According to ML-DFT (r2SCAN), VAs (P2$_1$3) has a phonon cutoff frequency of 320 1/cm.
At the ML-r2SCAN+rVV10 level, C8H8Br2O4Zn (Ccce) shows a phonon cutoff frequency of 3485 1/cm.
According to ML-DFT (r2SCAN), SrSnF6 (R-3) has a phonon cutoff frequency of 616 1/cm.
At the ML-DFT (r2SCAN) level, BaAl$_2$Si$_2$O$_8$ (P$\bar{3}$c1) shows a phonon cutoff frequency of 1155 1/cm.
According to ML-r2SCAN+rVV10, C$_3$H$_3$N$_3$O$_2$ (P2$_1$/c) has a phonon cutoff frequency of 3421 1/cm.
According to ML-DFT (r2SCAN), La$_2$Hf$_2$O$_7$ (Cmc2$_1$) has a phonon cutoff frequency of 774 1/cm.
At the ML-DFT (r2SCAN) level, Tl2GaS3 (Cc) shows a phonon cutoff frequency of 368 1/cm.
According to ML-DFT (r2SCAN), BaSr$_2$ZnGe$_2$O$_8$ (P$\bar{3}$m1) has a phonon cutoff frequency of 875 1/cm.
According to ML-r2SCAN+rVV10, Rb$_2$Na$_4$Cd$_3$As$_4$ (Pc) has a phonon cutoff frequency of 221 1/cm.
According to ML-r2SCAN+U, Rb$_2$CuF$_6$ (Fm$\bar{3}$m) has a phonon cutoff frequency of 610 1/cm.
At the ML-DFT (r2SCAN) level, Zn$_2$Pd$_3$O$_8$ (C2/m) shows a phonon cutoff frequency of 683 1/cm.
According to ML-r2SCAN+rVV10, C2H10CdCl4As2 (P4/mmm) has a phonon cutoff frequency of 3247 1/cm.
At the ML-DFT (r2SCAN) level, Nd$_4$Ta$_3$NbO$_{16}$ (P4/mmm) shows a phonon cutoff frequency of 871 1/cm.
According to ML-DFT (r2SCAN), La$_3$VO$_7$ (Cmcm) has a phonon cutoff frequency of 765 1/cm.
At the ML-DFT (r2SCAN) level, HfTi$_2$Pd$_4$Sn$_4$ (I$\bar{4}$2m) shows a phonon cutoff frequency of 247 1/cm.
According to ML-r2SCAN+U, Cu$_2$FeNO$_6$ (P1) has a phonon cutoff frequency of 1191 1/cm.